## monoclinic H11C5O (space group P21/c, monoclinic)
ML-HSE06 results
estimated bandgap: 7.2 eV

## K2CdCl4 (space group Pbam), neutral Cl vacancy, Cl-rich
ML-r2SCAN+rVV10 results
energy of formation: 3.9 eV